ML estimates:

NaAu2In3 (space group #63) by ML-DFT (r2SCAN) → density of states at the Fermi level with spin-orbit coupling 0.284 per eV per atom
Pt4Bi3Sb5 (space group #6) by ML-DFT (r2SCAN) → density of states at the Fermi level with spin-orbit coupling 0.267 per eV per atom